Values estimated by a neural network for real and hypothetical materials (not simulated directly).

Calculations on Cu2TiAl (Fm-3m) with ML-DFT-r2SCAN (remark: probably metallic, and in good metals electrons carry most of the heat) yield a minimum lattice thermal conductivity of 1.26 W/m-K.
With ML-DFT-r2SCAN, we obtain for GdPtGe (Pnma) (remark: probably metallic, and in good metals electrons carry most of the heat) a minimum lattice thermal conductivity of 0.645 W/m-K.
With ML-DFT-r2SCAN, we obtain for Zr6NiGe2 (P-62m) (remark: probably metallic, and in good metals electrons carry most of the heat) a minimum lattice thermal conductivity of 0.87 W/m-K.
Calculations on Cr5GeP (Cmmm) with ML-DFT-r2SCAN (remark: probably metallic, and in good metals electrons carry most of the heat) yield a minimum lattice thermal conductivity of 1.25 W/m-K.